Output of a DFT surrogate for possibly hypothetical materials (not calculations)

ML-r2SCAN with HSE06 band edges run on WSrBa2O6 [R-3], potassium replacing barium (remark: further charges may be stable) finished: transition level above valence band (0/-1) = 1.09 eV
ML-HSE06 run on Ag2BaTe2Se6 [P-1], interstitial selenium (remark: further charges may be stable) finished: transition level above valence band (0/-1) = 0.79 eV